Output of a DFT surrogate for materials that may not exist (not calculations):

Cs₂MgP₂S₆ in P2₁/c, (001) face by ML-r²SCAN+rVV10 -> surface energy σ 0.2 J m⁻²
CrTiSe₅ in P2₁/m, (101) face by ML-r²SCAN+rVV10 -> surface energy σ 0.3 J m⁻²
C₁₂H₈Hg₂I₄N₆ in P-1, O on the N site (ON), defect formation energy minimized over growth conditions by ML-r²SCAN with HSE06 band edges (remark: further charges may be stable) -> defect formation energy with EF halfway between the VBM and CBM 1.5 eV
HfSeTe in P3m1 by ML-r²SCAN and r²SCAN+rVV10 -> total (electronic + ionic) dielectric constant 31
AlSnTaO₆ in P-31c, Sn vacancy defect (VSn), defect formation energy minimized over growth conditions by ML-r²SCAN with HSE06 band edges (remark: further charges may be stable) -> defect formation energy with EF halfway between the VBM and CBM 5.8 eV
Pt₈Ga₁₂O₂₅(O₂) in R3m, (21-31) face by ML-r2SCAN -> surface energy σ 1.2 J m⁻²
HfTe₂–monolayer antimonene interface by ML-r²SCAN+rVV10 with HSE06 band edges (remark: this method failed a lab check) -> ΦBn 1.4 eV
Fe₅W(PO₄)₆ in P1 by ML-r2SCAN (remark: without LO-TO splitting) -> highest optical phonon frequency at Γ 1218 cm-1
Cs2Tl3OsO6 in C2/m by ML-r2SCAN -> conduction-band effective mass 1.3 m0
ZnCdSe (Zn fraction 0.5625)/CdS₀.₇₅Se₀.₁₂₅Te₀.₁₂₅ heterostructure on a (001) Zn₀.₆₂₅Cd₀.₃₇₅Se substrate by ML-HSE06 with spin–orbit coupling (remark: this method failed a lab check) -> CBM of CdS₀.₇₅Se₀.₁₂₅Te₀.₁₂₅ relative to Zn₀.₅₆₂₅Cd₀.₄₃₇₅Se -0.3 eV
Nb₂Ru₂BiAs in Pm, (001) face by ML-r2SCAN -> surface energy σ 1.9 J m⁻²
orthorhombic GeSe(100)/tetragonal PdSe(100) interface by ML-r²SCAN+rVV10 with HSE06 band edges -> VBM of GeSe relative to PdSe 0.3 eV
MgGa2GeN4 in I-42m, Co on N's site by ML-r²SCAN with HSE06 band edges (remark: further charges may be stable) -> E(−/0) - E_VBM 2.8 eV
SbCrCl₆ in P-31m by ML-r²SCAN+U+rVV10 -> conduction-band effective mass 7 m0
Y₈Si₁₁ in Imm2 by ML-r2SCAN -> rigidity modulus 63 GPa
Cd₃BaTe₄ in I-42m, neutral Ba vacancy defect (VBa), in the barium-rich limit by ML-r²SCAN+rVV10 -> E_form 5.6 eV